Estimated by a model fitted to DFT

HfO2 in Pca21, single Ta atom replacing Hf adjacent to the B_Hf substitutional defect; ML-HSE06 (remark: shallow levels aren't counted); 0/-1 thermodynamic level (from VBM): 4.92 eV